compound & symmetry & functional & Poisson coefficient \\
\hline
MnCuSbS4 & Imma & ML-DFT-r2SCAN & 0.32 \\
SmAg2P2 & I4/mmm & ML-DFT-r2SCAN & 0.34 \\